README: all listed values are machine-learned estimates of what the stated method would give and should not be cited as calculations or measurements. Some random noise has been added.

Result for the Sn_Si substitutional defect at the Si(111) face beneath a layer of ScSi (remark: an idealized interface), ML-DFT-r2SCAN level, segregation energy (minimum dopant energy over interface sites minus its energy within the semiconductor): -1.06 eV.
For an extra Al atom between lattice sites located at the Si(001)/amorphous Sc0.9Hf0.1O1.55 boundary (remark: an idealized interface; a learned potential made the glass), ML-DFT-r2SCAN gives the dopant segregation energy (best interface site relative to the semiconductor interior, negative if the interface is preferred) as about -3.6 eV.
The ML-DFT-HSE06 prediction for the binding energy (positive if they attract) (between neutral defects) of Ag on Be's site next to P on O's site in wurtzite BeO (P63mc) is 2.2 eV.
Density functional theory with ML-r2SCAN+rVV10 puts the work of separation (relaxed separated slabs minus the joined interface, per unit area, with the impurity on its preferred side) for the Ru(0001)-on-Nb2O5(111) interface carrying S impurities at 7.9e14 cm⁻² (remark: this method failed a lab check: a work of adhesion's change between two substrates) at about 0.4 J m⁻².
Question: For F at a site normally held by Se and Si substituting for Mo in adjacent positions in the monolayer MoSe2 lattice, what is the defect-pair binding energy (all species neutral, positive for attraction) in ML-DFT-HSE06? Answer: 2.0 eV.
With the ML-DFT-r2SCAN functional, the segregation energy (dopant energy at the best interface site minus that inside the semiconductor) for an interstitial Ni atom in the interfacial region of amorphous AlO1.29N0.14/Si(001) (remark: an idealized interface; a learned potential made the glass) works out to -0.1 eV.
Estimated complex binding energy for neutral defects (isolated defects minus complex) for a complex of a calcium-on-silicon substitution and a tin-on-silicon substitution (CaSi–SnSi) in zircon-type ZrSiO4 (ML-DFT-HSE06): about 0.9 eV.
Modelling the Fe(110)/Al-terminated LiAlO2(101) stack with N at an areal density of 3.6 nm^-2 between the layers (remark: this method failed a lab check: a work of adhesion's change between two substrates) with ML-r2SCAN+rVV10, one finds that the relaxed work of separation (impurity left on the energetically preferred surface) is 1.6 J m⁻².
For TaB(111) covered first with 9.8 atoms of Cr per square nanometre and then with RuAl(110) (remark: not checked against measurements), the work of separation (relaxed, with the impurity staying on whichever surface gives the lower energy) expected from ML-DFT-r2SCAN is about 4.16 J m⁻².
If you need the pairing energy (> 0 is attractive) for neutral pair from neutral constituents for Cr(W)–O(Se) in 2H-WSe2, ML-DFT-HSE06 gives -0.1 eV.
In this work, the interstitial trapping energy for the defect in diamond cubic Si (Fd-3m) made by adding a single Cl interstitial to a vacancy decorated with four Ga on adjacent substitutional sites (remark: all defects neutral) at the ML-DFT-HSE06 level is 5.50 eV.
Estimated interfacial work of separation (both surfaces relaxed, impurity retained by the one that binds it more strongly) for a film of W(110) on ThO2(111) with H at 2.8 atoms per nm² at the interface (remark: not checked against measurements) (ML-DFT-r2SCAN): 0.9 J m⁻².
The ML-DFT-r2SCAN data give the work of separation (relaxed separated slabs minus the joined interface, per unit area, with the impurity on its preferred side) for the Au(111)/Ni2Si(210) boundary decorated with B at 13.7 atoms per nm² (remark: not checked against measurements) as about 1.4 J m⁻².
Modelling the Sn(100)/ZnAl2O4(001) interface after the addition of 1.1e15 F atoms per square centimetre (remark: this method failed a lab check: a work of adhesion's change between two substrates) with ML-r2SCAN+rVV10, one finds that the work of separation after relaxation is about 0.92 J m⁻².
For a system consisting of an interface between Gd and SiGe(110) containing an interstitial Pd atom (remark: an idealized interface), the ML-DFT-r2SCAN energy of segregation (dopant at the optimal interface site minus dopant in the semiconductor) is -2.75 eV.
